Predictions of a model fitted to DFT (not first-principles results)

Calculations on Pr2MgNiO6 (P63mc, no. 186) with ML-r2SCAN meta-GGA yield a low-frequency dielectric constant of 21.

Calculations on Er2OS2 (Immm, no. 71) with ML-r2SCAN meta-GGA yield a low-frequency dielectric constant of 14.

With ML-r2SCANh, we obtain for LaTa7O19 (P-6c2, no. 188) a low-frequency dielectric constant of 38.

Calculations on Li2ZrSe3 (C2/m, no. 12) with ML-r2SCAN and r2SCAN+rVV10 yield a low-frequency dielectric constant of 29.

Calculations on AgGaSiO4 (R3c, no. 161) with ML-r2SCAN meta-GGA yield a low-frequency dielectric constant of 4.9.

Calculations on CsTcO4 (P-3m1, no. 164) with ML-r2SCAN meta-GGA yield a low-frequency dielectric constant of 5.0.

With ML-HSE06 hybrid DFT, we obtain for NdTaO4 (P21/c) a low-frequency dielectric constant of 40.

Calculations on CaNb2O(P4O13)(P2O7) (C2/m, no. 12) with ML-r2SCAN meta-GGA yield a low-frequency dielectric constant of 9.

Calculations on TlFeMo2O8 (C2/c, no. 15) with ML-r2SCAN+U and HSE06 yield a low-frequency dielectric constant of 14.

Calculations on SrSnGeO5 (C2/c) with ML-r2SCAN and HSE06 yield a low-frequency dielectric constant of 11.

With ML-HSE06 hybrid DFT, we obtain for Rb2Mg2(SeO4)3 (P213, no. 198) a low-frequency dielectric constant of 7.

With ML-r2SCAN meta-GGA, we obtain for CaLuO(BO3) (Ccc2, no. 37) a low-frequency dielectric constant of 11.

Calculations on LuSc(BO3)2 (Pmm2, no. 25) with ML-HSE06 hybrid DFT yield a low-frequency dielectric constant of 11.

With ML-r2SCAN and r2SCAN+rVV10, we obtain for Ca4SnAs4 (P21, no. 4) a low-frequency dielectric constant of 17.

Calculations on BaVCu5O6 (P2, no. 3) with ML-PBEsol+U yield a low-frequency dielectric constant of 12.

Calculations on ZnMnO3 (R-3, no. 148) with ML-r2SCAN+rVV10 yield a low-frequency dielectric constant of 17.